Properties predicted by machine learning for known or invented materials (not first-principles results):

ZrPt₂O₆ [P-31m, No. 162], at a temperature of 300 K
functional: ML-r2SCAN
monoisotopic lattice thermal conductivity: 25.4 W/(m K)

Ba₃Fe₂TeO₉ [P6₃mc, No. 186], at a temperature of 300 K
functional: ML-r2SCAN+U
monoisotopic lattice thermal conductivity: 2.64 W/(m K)

BaSrCa₄AlInTe₉ [P-1, No. 2], at a temperature of 300 K
functional: ML-r2SCAN+rVV10
monoisotopic lattice thermal conductivity: 0.65 W/(m K)

MgGeSb₂ [I-42d, No. 122]
functional: ML-r2SCAN
lattice contribution to the thermal conductivity at 300 K (directional average, single isotope per element, r2SCAN + BTE): 8.8 W/(m K)

MgMnS₂ [I-42d, No. 122], temperature: 300
functional: ML-r2SCAN+rVV10
lattice contribution to the thermal conductivity at 300 K (directional average, single isotope per element, r2SCAN + BTE): 17.0 W/(m K)

RbNaMgBr2Cl2 [Pmc21], temperature: 300
functional: ML-r2SCAN
lattice contribution to the thermal conductivity at 300 K (directional average, single isotope per element, r2SCAN + BTE): 0.68 W/(m K)

Zr₂CoRhBi₂ [Pm, No. 6], temperature: 300
functional: ML-r2SCAN
lattice contribution to the thermal conductivity at 300 K (directional average, single isotope per element, r2SCAN + BTE): 10.8 W/(m K)

Ra₆ScGa(BO₃)₆ [R-3, No. 148]
functional: ML-r2SCAN
lattice contribution to the thermal conductivity at 300 K (directional average, single isotope per element, r2SCAN + BTE): 1.97 W/(m K)

LaMnSbO [C2/c, No. 15], at a temperature of 300 K
functional: ML-r2SCAN
monoisotopic lattice thermal conductivity: 4.8 W/(m K)

C4H14MoN2S4 [P-1]
functional: ML-r2SCAN
lattice contribution to the thermal conductivity at 300 K (directional average, single isotope per element, r2SCAN + BTE): 1.28 W/(m K)

CeDyS₃ [Pnma, No. 62], at a temperature of 300 K
functional: ML-r2SCAN+rVV10
monoisotopic lattice thermal conductivity: 2.06 W/(m K)

KSmS₂ [R-3m, No. 166], at a temperature of 300 K
functional: ML-r2SCAN+rVV10
monoisotopic lattice thermal conductivity: 4.8 W/(m K)

KBaBiNpO₇ [Imma, No. 74], temperature: 300
functional: ML-r2SCAN
lattice contribution to the thermal conductivity at 300 K (directional average, single isotope per element, r2SCAN + BTE): 2.01 W/(m K)

V₅Cd₄NiO₁₈ [C2, No. 5], at a temperature of 300 K
functional: ML-r2SCAN
monoisotopic lattice thermal conductivity: 1.75 W/(m K)

BaRa₂Ca₃Mg₃Sb₃P₃ [P-1, No. 2], at a temperature of 300 K
functional: ML-r2SCAN+rVV10
monoisotopic lattice thermal conductivity: 1.49 W/(m K)

Zn₄GaAlAs₂Se₄ [Pmm2, No. 25], at a temperature of 300 K
functional: ML-r2SCAN
monoisotopic lattice thermal conductivity: 12.4 W/(m K)

Mg3Zn3Hg2S8 [P-3m1], temperature: 300
functional: ML-r2SCAN+rVV10
lattice contribution to the thermal conductivity at 300 K (directional average, single isotope per element, r2SCAN + BTE): 3.04 W/(m K)

AgNiFeF₆ [P-31c, No. 163], at a temperature of 300 K
functional: ML-r2SCAN+U
monoisotopic lattice thermal conductivity: 2.01 W/(m K)

BaAu₂O₄ [P1, No. 1], at a temperature of 300 K
functional: ML-r2SCAN
monoisotopic lattice thermal conductivity: 7.2 W/(m K)

LiSr₂Co₂N₃ [C2/c, No. 15], at a temperature of 300 K
functional: ML-r2SCAN
monoisotopic lattice thermal conductivity: 4.9 W/(m K)

CaGa₂Sb₂O₇ [R-3, No. 148], temperature: 300
functional: ML-r2SCAN
lattice contribution to the thermal conductivity at 300 K (directional average, single isotope per element, r2SCAN + BTE): 4.4 W/(m K)

KWSbO₆ [Ima2, No. 46]
functional: ML-r2SCAN
lattice contribution to the thermal conductivity at 300 K (directional average, single isotope per element, r2SCAN + BTE): 2.07 W/(m K)

LiHfIrSi [F-43m]
functional: ML-r2SCAN+rVV10
lattice contribution to the thermal conductivity at 300 K (directional average, single isotope per element, r2SCAN + BTE): 11.3 W/(m K)

Ca₂YScO₅ [Ima2, No. 46], at a temperature of 300 K
functional: ML-r2SCAN
monoisotopic lattice thermal conductivity: 3.09 W/(m K)